ML-r2SCAN+rVV10 predicts that CoSn2 (101) on a ZrN (100) substrate has a ΔΦ (CoSn2 relative to ZrN) of 2.30 eV.
ML-r2SCAN+rVV10 gives CoB (001) on a RuAl (100) substrate a ΔΦ (CoB relative to RuAl) of 0.57 eV.
ML-r2SCAN+rVV10 gives Ti5Al2C3 (0001) on an YCu5 (10-10) substrate a ΔΦ (Ti5Al2C3 relative to YCu5) of 0.61 eV.
ML-r2SCAN+rVV10 predicts that WC (11-20) on a cubic TaN (100) substrate, coincidence cell 2 has a ΔΦ (WC relative to TaN) of 1.69 eV.
ML-r2SCAN+rVV10 predicts that HfSi2 (010) on a Zr2InN (0001) substrate has a ΔΦ (HfSi2 relative to Zr2InN) of 0.91 eV.
ML-r2SCAN+rVV10 gives Cs (110) on a NiS (11-20) substrate a ΔΦ (Cs relative to NiS) of -3.40 eV.
ML-r2SCAN+rVV10 gives Sc2C (0001) on a FeAl3Si2 (110) substrate a ΔΦ (Sc2C relative to FeAl3Si2) of -0.31 eV.
ML-r2SCAN+rVV10 predicts that Pd4S (110) on a W2C (010) substrate has a ΔΦ (Pd4S relative to W2C) of 0.17 eV.
ML-r2SCAN+rVV10 predicts that Ti2AlC (0001) on a ZrTe2 (0001) substrate has a ΔΦ (Ti2AlC relative to ZrTe2) of -0.24 eV.
ML-r2SCAN+rVV10 predicts that Fd-3m TiW(110) [bcc (110)] on Fd-3m HfMo2(100) has a ΔΦ (TiW relative to HfMo2) of 0.82 eV.
ML-r2SCAN+rVV10 predicts that Fm-3m HfN(100) on P63mc MoN(10-10) has a ΔΦ (HfN relative to MoN) of -2.24 eV.
ML-r2SCAN+rVV10 predicts that Fm-3m ThGe(100) on P6/mmm TaB2(0001) has a ΔΦ (ThGe relative to TaB2) of -1.16 eV.
ML-r2SCAN+rVV10 gives HfC (100) on a LaPt2 (110) substrate a ΔΦ (HfC relative to LaPt2) of 0.78 eV.
ML-r2SCAN+rVV10 gives Au (100) on a Fe (110) substrate a ΔΦ (Au relative to Fe) of 0.15 eV.
ML-r2SCAN+rVV10 predicts that Pt (111) on a MoSi2 (001) substrate has a ΔΦ (Pt relative to MoSi2) of 1.24 eV.
ML-r2SCAN+rVV10 predicts that Y2C3 (100) on a Sr3SnO (110) substrate has a ΔΦ (Y2C3 relative to Sr3SnO) of 1.09 eV.
ML-r2SCAN+rVV10 predicts that Pt3Ge (112) on a CoSi2 (111) substrate has a ΔΦ (Pt3Ge relative to CoSi2) of 0.02 eV.
ML-r2SCAN+rVV10 predicts that ZrSi2 (010) on a NbC (100) substrate, coincidence cell 2 has a ΔΦ (ZrSi2 relative to NbC) of 0.19 eV.
ML-r2SCAN+rVV10 gives Pt3Te4 (0001) on a Ru (0001) substrate a ΔΦ (Pt3Te4 relative to Ru) of -0.41 eV.
ML-r2SCAN+rVV10 gives Fd-3m NdPt2(111) on Fm-3m Au(110), fit 4 a ΔΦ (NdPt2 relative to Au) of -1.36 eV.
ML-r2SCAN+rVV10 gives Hf3Ge2 (110) on a Pd2Si (11-21) substrate a ΔΦ (Hf3Ge2 relative to Pd2Si) of -0.74 eV.
ML-r2SCAN+rVV10 gives Fm-3m HfN(100) on Im-3m W(110) a ΔΦ (HfN relative to W) of -2.82 eV.
ML-r2SCAN+rVV10 gives Au (111) on a TiSi2 (010) (Fddd) substrate, coincidence cell 2 a ΔΦ (Au relative to TiSi2) of 0.82 eV.
ML-r2SCAN+rVV10 predicts that Im-3m Mo(110) on R-3m LiPb(01-12) has a ΔΦ (Mo relative to LiPb) of 0.85 eV.
ML-r2SCAN+rVV10 gives CoSn2 (110) on a Ta2GaC (0001) substrate a ΔΦ (CoSn2 relative to Ta2GaC) of -0.62 eV.
ML-r2SCAN+rVV10 predicts that PtTe (0001) on an Ir (100) substrate, coincidence cell 3 has a ΔΦ (PtTe relative to Ir) of -0.98 eV.
ML-r2SCAN+rVV10 predicts that NiGe (001) on a Pt2Si (112) substrate has a ΔΦ (NiGe relative to Pt2Si) of -0.78 eV.
ML-r2SCAN+rVV10 predicts that P6/mmm TaB2(10-11) on Pm-3m RuAl(100) has a ΔΦ (TaB2 relative to RuAl) of 0.02 eV.
ML-r2SCAN+rVV10 predicts that P4/nmm CuMnAs(110) on Pm-3n W(110) has a ΔΦ (CuMnAs relative to W) of -0.33 eV.
ML-r2SCAN+rVV10 predicts that Ta2GaC (0001) on a Ti2AlN (0001) substrate has a ΔΦ (Ta2GaC relative to Ti2AlN) of 0.19 eV.
ML-r2SCAN+rVV10 gives Pm-3m ErMg(110) on Fm-3m Cu(110), fit 2 a ΔΦ (ErMg relative to Cu) of -0.73 eV.
ML-r2SCAN+rVV10 gives Fd-3m YNi2(111) on R-3m As(0001) a ΔΦ (YNi2 relative to As) of -1.04 eV.